{"formula": "Ru₃Fe₄V₃Al₁₀Sc₂", "sg": "I4/mmm, No. 139", "xc": "ML-r2SCAN", "bulk modulus [GPa]": 138}
{"formula": "Sc₃Gd₅As₈", "sg": "R3̄m, No. 166", "xc": "ML-r2SCAN", "bulk modulus [GPa]": 83}
{"formula": "BeAgSb", "sg": "F4̄3m, No. 216", "xc": "ML-r²SCAN+rVV10", "bulk modulus [GPa]": 83}
{"formula": "C₁₂H₁₆Br₂N₂Na₂O₇W₂", "sg": "C2, No. 5", "xc": "ML-r²SCAN+rVV10", "bulk modulus [GPa]": 16}
{"formula": "Zn₆MgCa", "sg": "Pmm2, No. 25", "xc": "ML-r2SCAN", "bulk modulus [GPa]": 59}
{"formula": "Cu₂Pd₉Mo", "sg": "P4/mmm, No. 123", "xc": "ML-r2SCAN", "bulk modulus [GPa]": 189}
{"formula": "YBS₂Se", "sg": "Cmc2₁, No. 36", "xc": "ML-r2SCAN", "bulk modulus [GPa]": 31}
{"formula": "RhAgCo₄C₂", "sg": "P6̄m2, No. 187", "xc": "ML-r2SCAN", "bulk modulus [GPa]": 211}